Rough figures, taken from calculations and perturbed at random

{"compound": "HfZrO4", "space_group": "Pc", "system": "N on O's site next to a vacancy of O, an ordered alloy", "method": "approximate HSE06", "remark": "a level of N_O–v_O may be missing", "ε(-1/-2) − E_V [eV]": 5.22}